Output of a DFT surrogate (not first-principles results)

[ML-HSE06 hybrid DFT] NiSbF5 [C2/c]: predicted band gap = 5.24 eV
[ML-r²SCAN+rVV10] TiN(001) on PbO(001) (litharge structure) (remark: this method failed a lab check): work of separation = 0.41 J/m²
[ML-r²SCAN+rVV10] bilayer of Nb2GeS2 (remark: this method failed a lab check): work of separation = 0.405 J/m²
[ML-RPBE] Mg5Si [Cmmm], (131) face: adsorption energy of OH by RPBE = -1.54 eV